Q: What does ML-DFT (r2SCAN) give for the neutral point defect V(N) in SrBeTh2N4 (Cmcm) (N-rich)?
A: The ΔE_f is 3.3 eV.

Task: estimate the ML-HSE06 with spin–orbit coupling result for InAs1−xPx (x = 0.4375)/In0.5625Al0.1875Ga0.25As grown on In0.625Al0.375As(001) (remark: this method failed a lab check).
Answer: valence band step from In0.5625Al0.1875Ga0.25As to InAs0.5625P0.4375 0.0 eV